According to ML-r2SCAN, MgSc2TaC4 (P2/m) has an interband ε<sub>2</sub> at 0.5 eV of 37.4. At the ML-r2SCAN level, Al<sub>7</sub>Pt<sub>4</sub>Ca<sub>3</sub> (#12) shows an interband ε<sub>2</sub> at 3 eV of 8.5. According to ML-r2SCAN, Ga<sub>6</sub>Zn<sub>20</sub>Al<sub>17</sub>Sr<sub>6</sub> (#156) has a second-order elastic constant C<sub>33</sub> of 121 GPa. According to ML-r2SCAN, NaZr2NpSn8Pb10O34 (P21/c) has a hole-polaron mass m<sub>pol</sub> of 6.0 m_0. At the ML-r2SCAN level, Ca2LaPd9 (R-3m) shows a DOS(E<sub>F</sub>) of 0.643 per eV per atom. According to ML-r2SCAN+SOC, Hg<sub>2</sub>PbF<sub>8</sub> (#121) has a valence-band spin-splitting coefficient α of 0.1181 eV Å. According to ML-r2SCAN+rVV10, TlLa<sub>2</sub>Ca<sub>2</sub>RbCl<sub>12</sub> (#62) has an estimated lowest direct energy gap with spin–orbit effects of 4.30 eV. According to ML-r2SCAN, Y<sub>6</sub>CO<sub>3</sub>S<sub>2</sub> (#12) has an interband ε<sub>2</sub> at 3 eV of 1.98.